Surrogate-model predictions

ML-predicted HSE06 run on 4H-SiC [P63mc], F_i defect adjacent to Mg on the Si sublattice (remark: shallow levels aren't counted) finished: -1/-3 charge-state transition energy above the VBM = 2.28 eV
estimated HSE06 run on α-Al2O3, O_Al-O_i complex (remark: shallow levels aren't counted) finished: transition level above valence band (-5/-6) = 7.56 eV
surrogate HSE06 run on monoclinic HfO2, Mo on Hf's site next to interstitial Ni finished: stabilization energy of the pair in Mo_Hf(-1) + Ni_i(-2) → Mo_Hf–Ni_i(-3) = 0.86 eV